Properties predicted by machine learning for real and hypothetical materials:

ML-r2SCAN + SOC run on NaCs2RhF6 (R-3) finished: conduction spin splitting = 0.0 meV
ML-r2SCAN meta-GGA run on RbTa₃O₆(TeO₃)₂ (P-3m1) finished: electron mass (in the ab plane) = 0.78 m_e